# Values estimated by a neural network for possibly hypothetical materials (not simulated directly)

Formula; Space group; Functional; Remark; Estimated energy gap [eV]
Ca₃In₂Bi₂PdAu; R3m; ML-HSE06 hybrid DFT; -; 0.0
SrLi₃Zn₄O₁₂; Im3̄; ML-HSE06 hybrid DFT; -; 0.0
Sn(SO4)2·2H2O; P21/c; ML-HSE06 hybrid DFT; -; 5.8
MgZn2Ga3Ag3S9; P-1; ML-GW (G₀W₀@r²SCAN); -; 2.9
Cs₂PaOCl₅; I4mm; ML-DD-r²SCANH with spin-orbit coupling; -; 7.1
Ba₂ZnCrO₆; Cm; ML-HSE06 hybrid DFT; -; 2.4
Sr₅Zr₃F₂₂; P2₁2₁2; ML-HSE06 hybrid DFT; -; 8.0
MgZr₆Sc₄SnN₁₁; R3̄m; ML-HSE06 hybrid DFT; -; 0.0
RbAu(IO₃)₄; C2/m; ML-HSE06 hybrid DFT; -; 3.6
Ca3Be3Sn4Sb8; P-4m2; ML-HSE06 hybrid DFT; -; 0.0
Li₂CoAgCl₆; P2₁/c; ML-HSE06 hybrid DFT; -; 1.6
Pr₈Y₄Al₁₇Si₃O₄₅N₃; P1; ML-HSE06 hybrid DFT; 4f levels left out; 4.5
CsZnBi; Cmcm; ML-HSE06 hybrid DFT; -; 0.9
AcAsOS₂; P2₁/c; ML-HSE06 hybrid DFT; -; 2.6
Hg₇InSe₆Cl₅; P1̄; ML-HSE06 hybrid DFT; -; 2.3
MgCdTe2; Pnma; ML-HSE06 hybrid DFT; -; 2.3
FeIr₂Pt₉; P1; ML-HSE06 hybrid DFT; -; 0.0
ordered Zn₀.₅Cd₀.₅S; Pna2₁; ML-HSE06 hybrid DFT; -; 2.7
Ca₃GeCl₈; R3̄m; ML-HSE06 hybrid DFT; -; 4.6
Cu3In2AlSe6; C2; ML-HSE06 hybrid DFT; -; 1.2
C₈H₁₈N₂O₄; P1̄; ML-HSE06 hybrid DFT; -; 6.7
BiHfVO₆; P2₁2₁2; ML-HSE06 hybrid DFT; -; 3.9
NaFeH3; R3m; ML-HSE06 hybrid DFT; -; 2.4
Ba2Sr4AlSnO9F; I-4; ML-HSE06 hybrid DFT; -; 5.3
MgAl₂GeN₄; P2₁; ML-HSE06 hybrid DFT; -; 4.8
CsMo₃O₈; C2/m; ML-HSE06 hybrid DFT; -; 2.6
Dy2SiGeS5O2; P-1; ML-G0W0 with spin-orbit coupling; 4f levels left out; 4.2
Pr₃DyO₆; R3̄; ML-GW (G₀W₀@r²SCAN); 4f levels left out; 6.0
ZnCa₂Y₆O₁₂; P6̄; ML-HSE06 hybrid DFT; -; 4.3
ordered K₀.₁₂₅Na₀.₈₇₅GaC₂O₆; C2/m; ML-HSE06 hybrid DFT; -; 6.0
PtCd₈Fe₇Si₁₆P₃₂; I4̄; ML-HSE06 hybrid DFT; -; 1.0
C7H13NO2; P-1; ML-HSE06 hybrid DFT; -; 6.4